At the ML-r²SCAN+rVV10 level, glassy 87.6SiO2–8.4La2O3–3.9Na2O (mol%) (remark: a learned potential made the glass) shows a density ρ of 2.98 g/cm³.

According to ML-r²SCAN, Y2IrGa2 (space group No. 12) has a shear modulus of 40.9 GPa.

At the ML-r²SCAN level, CaPdSeO6 (space group No. 166) shows a m_e* of 2.72 m₀.

According to ML-r²SCAN, quasi-harmonic to first order, Ru8Ge (space group No. 139) has an average linear CTE at 300 K (r2SCAN) of 8.1 ppm/°C.